Estimates, from a fitted model

ML-estimated volume per atom [Å³]:
Ho3H8 | 9.8
K3NbS4 | 29
TiGa | 16.0
FeIn2 | 18.8
LiCr2GaO8 | 12.5
LiBiCr2H4O10 | 11.6
LiGdTe2O9 | 12.7
K2H2Ga10O17 | 12.0